# Values estimated by a neural network for real and hypothetical materials

Q: What does ML-HSE06 give for CuAl$_2$PPo$_2$ (100) (space group I$\bar{4}$m2, #119) (from the bulk band edges)?
A: The ionisation energy is 4.79 eV.

Task: estimate the ML-r2SCAN+U result for the (210) surface of NdFeO$_3$ (neodymium ferrite) (space group Pnma, #62) (from the bulk band edges) (remark: 4f levels left out).
Answer: ionisation energy 6.17 eV

Q: What does ML-r2SCAN give for In$_2$AsP (102) (space group I$\bar{4}$2d, #122) (from the bulk band edges)?
A: The ionisation energy is 5.20 eV.

Q: What does ML-r2SCAN+rVV10 give for Pr$_2$Sn$_2$PtSe$_4$S$_5$ (100) (space group Pbam, #55) (from the bulk band edges) (remark: 4f levels left out)?
A: The ionisation energy is 5.78 eV.

Q: What does ML-r2SCAN give for the (111) surface of LuSc$_3$O$_6$ (lutetium scandium oxide) (space group Ibca, #73) (from the bulk band edges)?
A: The ionisation energy is 6.45 eV.

Task: estimate the ML-r2SCAN result for MgAl$_4$SiP$_6$ (001) (space group P$\bar{4}$2$_1$m, #113) (from the bulk band edges).
Answer: ionisation energy 5.00 eV

Task: estimate the ML-HSE06 result for the (211) surface of SrS$_2$ (strontium disulfide) (space group I4/mcm, #140) (from the bulk band edges).
Answer: ionisation energy 4.42 eV

Q: What does ML-HSE06 give for the (111) surface of Zn2P2O7 (space group C2/m) (from the bulk band edges)?
A: The ionisation energy is 9.04 eV.

Task: estimate the ML-r2SCAN+rVV10 result for GeNiS$_3$ (110) (space group P2$_1$/c, #14) (from the bulk band edges).
Answer: ionisation energy 6.13 eV

Q: What does ML-r2SCAN+rVV10 give for the (10$\bar{1}$) surface of Ag$_2$CrZr$_2$S$_6$ (silver chromium zirconium sulfide) (space group C2/m, #12) (from the bulk band edges)?
A: The ionisation energy is 5.22 eV.

Q: What does ML-HSE06 give for the (311) surface of C3HF6KO4S2 (space group C2/c) (from the bulk band edges)?
A: The ionisation energy is 8.25 eV.

Q: What does ML-r2SCAN+U give for Zn$_3$Cd$_4$Ge$_2$Pb$_6$O$_{15}$ (11$\bar{2}$0) (space group R3c, #161) (from the bulk band edges)?
A: The ionisation energy is 5.18 eV.

Task: estimate the ML-r2SCAN result for the (100) surface of CuUO$_4$ (copper(II) uranate) (space group Cmmm, #65) (from the bulk band edges).
Answer: ionisation energy 6.67 eV

Task: estimate the ML-HSE06 result for the (02-21) surface of Na2CdSnBr6 (space group R3) (from the bulk band edges).
Answer: ionisation energy 6.36 eV

Task: estimate the ML-r2SCAN+rVV10 result for the (100) surface of MgP$_2$ (magnesium phosphide) (space group I4$_1$22, #98) (from the bulk band edges).
Answer: ionisation energy 5.21 eV

Task: estimate the ML-r2SCAN+U result for the (01$\bar{1}$2) surface of Mn$_3$WO$_6$ (manganese tungsten oxide) (space group R$\bar{3}$, #148) (from the bulk band edges).
Answer: ionisation energy 4.78 eV

Q: What does ML-HSE06 give for LiBaBS$_3$ (100) (space group Pnma, #62) (from the bulk band edges)?
A: The ionisation energy is 5.62 eV.

Task: estimate the ML-r2SCAN+rVV10 result for the (110) surface of RbF·2H2O (space group Pmc21) (from the bulk band edges).
Answer: ionisation energy 6.56 eV

Task: estimate the ML-r2SCAN result for the (110) surface of ZnGa2SiAs4 (space group I-42m) (from the bulk band edges).
Answer: ionisation energy 5.21 eV

Task: estimate the ML-r2SCAN result for the (100) surface of NdAsO$_4$ (neodymium orthoarsenate) (space group Cmce, #64) (from the bulk band edges) (remark: 4f levels left out).
Answer: ionisation energy 7.94 eV

Q: What does ML-r2SCAN+U give for the (11-1) surface of Na2FeCo3F12 (space group P21/c) (from the bulk band edges)?
A: The ionisation energy is 7.03 eV.

Task: estimate the ML-HSE06 result for the (101) surface of Ho$_2$ZnS$_4$ (holmium zinc sulfide) (space group Pnma, #62) (from the bulk band edges) (remark: 4f levels left out).
Answer: ionisation energy 6.78 eV

Task: estimate the ML-HSE06 result for the (001) surface of AgZn$_2$GaTe$_4$ (silver zinc gallium telluride) (space group I$\bar{4}$2m, #121) (from the bulk band edges).
Answer: ionisation energy 5.28 eV

Q: What does ML-HSE06 give for the (104) surface of Ba4In2IrS2O8 (space group I4/mmm) (from the bulk band edges)?
A: The ionisation energy is 4.24 eV.